Values estimated by a neural network for materials that may not exist

ML-r²SCAN run on Fr2CsK2F5 (Pmn21, #31) finished: hole mass = 3.8 m_e
ML-r2SCAN+rVV10 with HSE06 band edges run on Fm-3m ScSb(100) on Cmcm CsCuO(110) (remark: this method failed a lab check) finished: electron barrier = 1.61 eV
ML-r²SCAN run on rubidium hexafluorostannate (Rb2SnF6) (Pm-3n, #223) finished: mean electron mass = 0.66 electron masses
ML-HSE06 + spin-orbit coupling run on gallium arsenide/Hg0.5Zn0.5S0.9375Se0.0625 heterojunction (substrate: Hg0.25Cd0.75S(001)) (remark: this method failed a lab check) finished: hole barrier from the first layer into the second = 0.89 eV
ML-r2SCAN+rVV10 run on potassium hydride (KH) (Fm-3m, #225) finished: energy of formation = -0.32 eV per atom
ML-r2SCAN+rVV10 run on Li2Sn2Se3 (C2/m, #12) finished: hole mass = 0.34 m_e
ML-r2SCAN+rVV10 with HSE06 band edges run on Pm-3m scandium trialuminide (110)/F-43m cadmium selenide (110) contact (remark: this method failed a lab check) finished: electron barrier = -0.17 eV
ML-r2SCAN+rVV10 run on carbon (C) (P63/mmc, #194), dilute limit of Zn doping finished: heat of solution from its element = 6.96 eV
ML-r²SCAN run on La3Zn2Si4 (C2/m, #12) finished: bulk modulus = 85 GPa
ML-r²SCAN run on La2Zn4GeSi3 (P-4m2) finished: bulk modulus = 87 GPa
ML-r²SCAN run on ScHf3Co2 (Pmc21, #26) finished: bulk modulus = 118 GPa
ML-r²SCAN run on PbSnSe2 (Pm, #6) finished: electronic permittivity = 17.6
ML-HSE06 + spin-orbit coupling run on In0.1875Al0.1875Ga0.625As/CdxMg1−xSe (x = 0.3125) heterojunction (substrate: InP(001)) (remark: this method failed a lab check) finished: electron barrier from the first layer into the second = 0.30 eV
ML-r²SCAN run on Ra2SnN2 (Cmce, #64) finished: plasma frequency = 0.71 eV
ML-r²SCAN run on MgZnGa3 (P21/m, #11) finished: shear modulus = 17.9 GPa
ML-r²SCAN run on Ti4Ni3Zn2 (C2/m) finished: energy of formation = -0.29 eV per atom
ML-r2SCAN+rVV10 run on AgGaSnTe4 (I-4, #82) finished: mean electron mass = 0.39 electron masses
ML-r²SCAN run on Ni2Co13 (P-1, #2) finished: plasma frequency = 6.48 eV
ML-r2SCAN+rVV10 run on amorphous Hf71Nb19Si10 oxide (remark: a learned potential made the glass) finished: formation energy = -3.47 eV/atom
ML-r²SCAN run on cadmium hafnate (CdHfO3) (R-3, #148) (remark: without LO-TO splitting) finished: top optical phonon = 659 cm⁻¹
ML-r2SCAN+rVV10 run on P21/m titanium trisulfide (001) covered by Fm-3m aluminum (110) (remark: this method failed a lab check) finished: work of separation = 1.09 J/m²
ML-r2SCAN+rVV10 run on BaAlO(BO3) (Pnma), (210) surface finished: surface energy = 0.84 J/m²
ML-r2SCAN+rVV10 run on Sb (R-3m), dilute Rh solute finished: heat of solution from its element = 0.23 eV
ML-HSE run on Te3H3O3N3 (C2/c) finished: predicted band gap = 2.73 eV